Estimated by a model fitted to DFT

ML-estimated r2SCAN+rVV10 gives hexagonal TiB2(0001) grown on rhombohedral PrAlO3(10-14) (remark: this method failed a lab check: work of separation) a work of separation per unit area of 2.49 J/m2.

ML-estimated r2SCAN+rVV10 gives cubic TiW(100) [bcc (100)] grown on cubic ScAuSn(110) (remark: this method failed a lab check: work of separation) a work of separation per unit area of 2.96 J/m2.

ML-estimated r2SCAN+rVV10 gives tetragonal Sn(101) grown on cubic MgPd(111) a work of separation per unit area of 2.35 J/m2.

ML-estimated r2SCAN+rVV10 predicts that R-3 MgPdF6(01-12) on Pnma Mg2SiO4(010) has a work of separation per unit area of 1.48 J/m2.

ML-estimated r2SCAN+rVV10 gives Pm-3m YPt3(100) on Fd-3m ZnRh2O4(100) (remark: this method failed a lab check: work of separation) a work of separation per unit area of 3.76 J/m2.

ML-estimated r2SCAN+rVV10 predicts that Al(001) deposited on Si3N4(0001) (α-silicon nitride type) (remark: this method failed its lab check) has an interface separation energy of 2.03 J/m2.

ML-estimated r2SCAN+rVV10 predicts that Al(111) deposited on MnP-structured NiSi(111) (remark: this method has passed no lab check, and failed one on pairs that react) has an interface separation energy of 2.67 J/m2.

ML-estimated r2SCAN+rVV10 predicts that tetragonal Th2N2Te(103) grown on cubic DyNiSb(110) has a work of separation per unit area of 1.22 J/m2.